ML-r²SCAN+rVV10 with HSE06 band edges predicts that P63/mmc WSe2(0001) on P3121 BeF2(10-11) has a valence offset (film less substrate) of 7.02 eV.

ML-HSE predicts that monoclinic YMnTeO₆ [C2/c] has an electronic permittivity of 3.93.